Values estimated by a neural network (not simulated directly).

formula, space group, case, method, remark, result
CaTi3Sb4Au3, P-6m2, -, ML-DFT-r2SCAN, -, predicted energy gap 0.00 eV
P-3m1 Ba3MgNb2O9(11-20) on P21 HfZrO4(001) [ferroelectric hafnia (100)], -, -, ML-r2SCAN+rVV10 with HSE06 band edges, -, VBO (Ba3MgNb2O9 relative to HfZrO4) 0.17 eV
K2HfTe2Cl, P6_3/mmc, -, ML-DFT-HSE06, -, predicted energy gap 0.00 eV
amorphous gallium-arsenic (13 at.% Ga and 87 at.% As), -, -, ML-r2SCAN+rVV10, a learned potential made the glass, tensile modulus 35.9 GPa
crystalline Ni3W on an amorphous HfO2 substrate, -, -, ML-DFT-r2SCAN, a learned potential made the glass; this method failed a lab check, EWF 4.30 eV
Ti42Zn9InGa7Ag, Pmm2, -, ML-DFT-PBEsol, -, room-temperature resistivity 139 μΩ cm
Ti5C4N, C2/m, (010) surface, ML-DFT-r2SCAN, -, surface formation energy 1.92 J/m²
CuScS2, P3m1, N on S's site, ML-r2SCAN with HSE06 band edges, further charges may be stable, acceptor level (0/-) above Ev 0.02 eV
Sr on top of O-terminated diamond(110), -, -, ML-DFT-r2SCAN, -, specific interfacial energy -1.63 J/m²
RuSi6, Cmcm, (111) surface plane, ML-RPBE, -, hydrogen adsorption energy calculated with the RPBE functional -0.46 eV
"InP0.625As0.375/Ga0.875Al0.125Sb interface, pseudomorphic on InP(001)", -, -, ML-HSE06 with spin–orbit coupling, this method failed a lab check, VBO (InAs0.375P0.625 relative to Al0.125Ga0.875Sb) -0.98 eV
amorphous Ga19.3Bi13Pb9.6O58.1, -, -, ML-r2SCAN+rVV10, a learned potential made the glass, tensile modulus 47.6 GPa